Estimates, from a fitted model

Columns: ML-estimated E_g [eV]; ML-estimated Debye temperature [K]; ML-estimated volume per atom [Å³ per atom]
GeSe₁.₆O₀.₄, 2.36 200 25.4
FeSiAg₂HgSe₅, 1.43 180 24.0
WSe₁.₆₇Te₀.₃₃ [P6̄m2], 1.52 220 21.3
K₃BSe₀.₃S₂.₇, 3.24 210 27.7
K₁.₈₅Rb₀.₁₅Hg₃Sn₂S₈, 2.45 160 27.2
In₂Os, 0.13 290 19.15
Ga2Re3H6O12, 3.01 410 10.01
K₀.₉₄Na₀.₀₆CuCl₃, 2.19 190 24.2
NiMgTb₄S₈O₂₄, 3.95 340 14.25
Ca₀.₉₄Cd₀.₀₆WO₄, 4.61 330 12.93
NdSb₃S₉, 1.52 240 24.1
C4H19Cs19Cd7O4Se19, 2.51 130 26.5
LiGe₂Sb₃, 0.34 220 27.7
ZnS₀.₉₈Te₀.₀₂, 3.52 340 20.0
Cu2ZnSn0.46Si0.54Se4, 1.45 260 22.0
BaCdGeS4, 3.31 230 26.2